Neural-network predictions for known or invented materials.

formula & space group & theory & formation enthalpy [eV atom⁻¹] \\
\hline
LiTiRhGe & F-43m & ML-r2SCANh & -0.83 \\